Estimates for ideal, clean interfaces

Task: estimate the ML-predicted r²SCAN+rVV10 result for Sb(0001) on top of Hf5Te4(110).
Answer: work of separation 0.55 J m⁻²

Q: What does ML-predicted r²SCAN+rVV10 give for Pb(100) on top of InVO4(011) (remark: this method failed a lab check: work of separation)?
A: The work of separation is 0.64 J m⁻².